Surrogate-model predictions (not simulated directly)

Mo$_2$GaLiO$_8$ (C2/c) by ML-DFT (r2SCAN) → static permittivity 14.3